Learned estimates of DFT results for materials that may not exist (not first-principles results):

We ran ML-DFT-r2SCAN on Ta3Nb4Rh (P4/mmm) and found that its intrinsic resistivity at 300 K is 18.8 μΩ-cm.
We ran ML-DFT-PBEsol on Sc5Ti5Co5Pd2Ru3 (P2/m) and found that its intrinsic resistivity at 300 K is 20.0 μΩ-cm.
When CaIn2 (Aem2) is calculated with ML-DFT-r2SCAN, the intrinsic resistivity at 300 K is 27.4 μΩ-cm.
When cubic MoPd (Pm$\bar{3}$m) is calculated with ML-PBEsol+SOC, the intrinsic resistivity at 300 K is 15.5 μΩ-cm.
When trigonal Sn$_4$Pd$_4$Pt (P$\bar{3}$) is calculated with ML-DFT-r2SCAN, the intrinsic resistivity at 300 K is 14.2 μΩ-cm.
When tetragonal Mg$_2$HfAl$_2$Ag (P4/mmm) is calculated with ML-DFT-r2SCAN, the intrinsic resistivity at 300 K is 12.9 μΩ-cm.
When orthorhombic ordered Cu$_2$S$_{2.5}$Se$_{0.5}$ (Pmmn) is calculated with ML-DFT-r2SCAN, the intrinsic resistivity at 300 K is 70 μΩ-cm.
We ran ML-DFT-r2SCAN on cubic CeNi$_4$Cd (F$\bar{4}$3m) and found that its intrinsic resistivity at 300 K is 28.3 μΩ-cm.
We ran ML-DFT-r2SCAN on rhombohedral Zr$_9$VSi$_6$W$_3$C$_4$ (R$\bar{3}$m) and found that its intrinsic resistivity at 300 K is 68 μΩ-cm.
When hexagonal Ta$_9$NbV$_2$N$_{18}$ (P6$_3$/mcm) is calculated with ML-DFT-r2SCAN, the intrinsic resistivity at 300 K is 173 μΩ-cm.
We ran ML-DFT-r2SCAN on monoclinic Sc$_{16}$PdRu$_7$F$_8$ (Pc) and found that its intrinsic resistivity at 300 K is 111 μΩ-cm.
We ran ML-DFT-r2SCAN on hexagonal Ho$_3$Fe$_{11}$B$_4$ (P6/mmm) and found that its intrinsic resistivity at 300 K is 43.9 μΩ-cm.
When Ca3Mg3Al6Ge9C2 (P21/m) is calculated with ML-DFT-r2SCAN, the intrinsic resistivity at 300 K is 57 μΩ-cm.
We ran ML-DFT-r2SCAN on Rh2Pd (Fd-3m) and found that its intrinsic resistivity at 300 K is 10.9 μΩ-cm.
We ran ML-DFT-r2SCAN on Y3ReC4 (Immm) and found that its intrinsic resistivity at 300 K is 47 μΩ-cm.
When monoclinic Mn$_2$CoRh$_3$Se$_8$ (Pm) is calculated with ML-DFT-r2SCAN, the intrinsic resistivity at 300 K is 146 μΩ-cm.